# Values estimated by a neural network for materials that may not exist

Calculations on monoclinic C10H18F6N4Si (space group P2_1/c) with ML-r2SCAN+rVV10 yield an estimated bandgap energy of 4.6 eV.